lanthanum praseodymium yttrium oxide LaPr₃Y₄O₁₂ in #186 by ML-DD-r²SCANH (remark: 4f levels left out) => predicted energy band gap 6.29 eV
silver chromium oxide AgCrO₃ in #20 by ML-r²SCAN+U => effective hole mass 3.09 m_0
P-3m1 MgBr2(0001) on Pm-3m KMgF3(100) by ML-r²SCAN+rVV10 with HSE06 band edges => valence-band offset (MgBr₂ minus KMgF₃) 1.29 eV
hexagonal BN(0001) covered by rhombohedral KLaO₂(101̄4) by ML-r²SCAN+rVV10 with HSE06 band edges => valence-band offset (KLaO₂ minus BN) 1.97 eV